README: all listed values are machine-learned estimates of what the stated method would give and should not be cited as calculations or measurements. Some random noise has been added.

Note on an interstitial Mo atom sitting between the V₃Ge film and the SiGe(110) surface (remark: an idealized interface): interface segregation energy (referenced to the dopant inside the semiconductor, negative if the best interface site attracts it) with estimated r²SCAN is -2.2 eV.
When substitutional S at the interface of a-Tm₀.₇Al₀.₃O₀.₉₁N₀.₃₉ on SiGe₃(001) (remark: an idealized interface; a learned potential made the glass) is treated with estimated r²SCAN, the interfacial segregation energy is about -2.7 eV.
When substitutional Se on the Si site at the interface between ScIn₃ and Si(001) (remark: an idealized interface) is treated with estimated r²SCAN, the dopant segregation energy (positive if the dopant prefers the semiconductor interior to every interface site) is -3.1 eV.
Estimated r²SCAN predicts the segregation energy per dopant atom for the Sc interstitial at an interface site in the Ga/Si(111) stack (remark: an idealized interface) to be -2.5 eV.
The estimated r²SCAN functional places the segregation energy (negative when the best interface site is more stable than a site inside the semiconductor) for the Al_i defect at the Si(001) face beneath a layer of a-Y₀.₈Sr₀.₂O₁.₄ (remark: an idealized interface; a learned potential made the glass) at about -1.8 eV.
If estimated r²SCAN is used for the S interstitial located at the Si(001)/Zr₅Ge₃ boundary (remark: an idealized interface), the resulting segregation energy (energy change on moving the dopant from inside the semiconductor to its most stable interface site) is -3.5 eV.
Within the estimated r²SCAN approximation, the segregation energy (negative when the best interface site is more stable than a site inside the semiconductor) for the N_Si substitutional defect at the junction of ErS and Si(111) (remark: an idealized interface) takes the value -1.67 eV.
We consider an interstitial C atom where Ni₃Ge meets Si(110) (remark: an idealized interface), for which the estimated r²SCAN segregation energy (minimum dopant energy over interface sites minus its energy within the semiconductor) is -2.5 eV.
Checked the estimated r²SCAN interface segregation energy (referenced to the dopant inside the semiconductor, negative if the best interface site attracts it) for one Te atom in place of a host Si atom at the interface of Si(111) with an overlayer of V₃Sn (remark: an idealized interface) and got -1.29 eV.
Entry for the Sc₂Pt (relaxed from COD 2106085)/Si(111) heterointerface hosting one Pt atom in an interstitial position (remark: an idealized interface): estimated r²SCAN minimum segregation energy (interface minus semiconductor interior, at the most favourable site) = -1.23 eV.
System: a single N interstitial where Ti₂Ga₃ meets Si(111) (remark: an idealized interface); functional: estimated r²SCAN; interface segregation energy (lowest-energy interface site minus semiconductor bulk site): -3.1 eV.
Our estimated r²SCAN estimate of the solute segregation energy (energy with the dopant at its preferred interface site less that with it in the semiconductor) for C on the Si sublattice in the interfacial region of ScGa/SiGe(001) (remark: an idealized interface) is -0.2 eV.
[estimated r²SCAN] The energy of segregation (dopant at the optimal interface site minus dopant in the semiconductor) for an interface between PtSn₂ (relaxed from COD 1539835) and Si(001) containing the Cr interstitial (remark: an idealized interface) is -2.0 eV.
If estimated r²SCAN is used for an interstitial Pt atom located at the Si(001)/a-ErLaO₃ boundary (remark: an idealized interface; a learned potential made the glass), the resulting interfacial segregation energy is -0.8 eV.
Applied to the Fe₃Si (D03)/Si(111) heterointerface hosting Fe at an interstitial site (remark: an idealized interface), estimated r²SCAN gives the solute segregation energy (energy with the dopant at its preferred interface site less that with it in the semiconductor) as -3.7 eV.
Estimated r²SCAN puts the interfacial segregation energy for a single In atom replacing Si located at the Si(111)/TiN boundary (remark: an idealized interface) at -1.5 eV.
The estimated r²SCAN result for the interface segregation energy of an interface between Zr and Si(111) containing an interstitial Cr atom (remark: an idealized interface) is -2.6 eV.
